Machine-learning estimates, not calculations

crystal & symmetry & case & functional & remark & result \\
\hline
antiferrodistortive SrTiO3 & - & O on the Sr site paired with a substitutional In impurity at the Sr site & surrogate HSE & shallow levels aren't counted & (+3/+4) defect level below the bottom of the conduction band 3.13 eV \\
monoclinic ZrO2 & - & substitutional Mg impurity at the Zr site paired with a substitutional In impurity at the Zr site & estimated HSE & shallow levels aren't counted & (−3/−1) defect level below the bottom of the conduction band 3.48 eV \\
diamond cubic Si & - & interstitial Ni atom paired with an interstitial Mn atom & ML-estimated HSE & shallow levels aren't counted & (+1/+2) defect level below the bottom of the conduction band 0.84 eV \\
cubic ZnS & - & substitutional F impurity at the S site paired with a substitutional Ca impurity at the Zn site & ML-predicted HSE & shallow levels aren't counted & (−1/+1) defect level below the bottom of the conduction band 0.71 eV \\
HfZrO4 & #7 & substitutional Sr impurity at the Hf site paired with a substitutional As impurity at the Hf site, ordered alloy & ML-estimated HSE & shallow levels aren't counted & (−3/−1) defect level below the bottom of the conduction band 1.78 eV \\
alpha-Al2O3 & R-3c & Cl on O's site next to interstitial O & estimated HSE & shallow levels aren't counted & (−1/+1) defect level below the bottom of the conduction band 4.43 eV \\
HfO2 & Pca21 & Sc on Hf's site next to Si on Hf's site & ML-predicted HSE & shallow levels aren't counted & (−1/0) defect level below the bottom of the conduction band 4.95 eV \\
wurtzite AlN & P63mc & As on N's site next to Ti on Al's site & ML-estimated HSE & shallow levels aren't counted & (+2/+3) defect level below the bottom of the conduction band 5.38 eV \\
zinc blende GaAs & - & substitutional S impurity at the As site paired with a substitutional Nb impurity at the Ga site & surrogate HSE & shallow levels aren't counted & (+1/+2) defect level below the bottom of the conduction band 1.21 eV \\
low quartz (SiO2) & - & interstitial F atom paired with a substitutional Ca impurity at the Si site & surrogate HSE & shallow levels aren't counted & (−1/0) defect level below the bottom of the conduction band 5.56 eV \\
tetragonal GeO2 & - & substitutional Sc impurity at the Ge site paired with a substitutional As impurity at the Ge site & estimated HSE & shallow levels aren't counted & donor ionization energy (0/+1) 3.51 eV \\
monoclinic Ga2O3 & - & interstitial F atom paired with a substitutional N impurity at the O site & ML-estimated HSE & shallow levels aren't counted & (−1/0) defect level below the bottom of the conduction band 1.6 eV \\
β-SiC & - & substitutional Y impurity at the Si site paired with a substitutional Sn impurity at the C site & surrogate HSE & shallow levels aren't counted & (−1/0) defect level below the bottom of the conduction band 0.68 eV \\